Estimates for ideal, clean interfaces

At the ML-predicted r2SCAN+rVV10 level, a D03 Fe3Al (100)/orthorhombic Ta3N5 (001) junction (remark: this method failed a lab check: work of separation) shows a work of separation W_sep of 3.05 J m-2.
According to ML-predicted r2SCAN+rVV10, an orthorhombic TiSi (001)/trigonal Ni2In3 (0001) junction has a work of separation W_sep of 2.02 J m-2.
According to ML-predicted r2SCAN+rVV10, a cubic Co2MnSi (111)/antifluorite Rh2P (111) junction has a work of separation W_sep of 4.25 J m-2.
At the ML-predicted r2SCAN+rVV10 level, a monoclinic TiO (20-1)/L10 MnPt (001) junction shows a work of separation W_sep of 2.94 J m-2.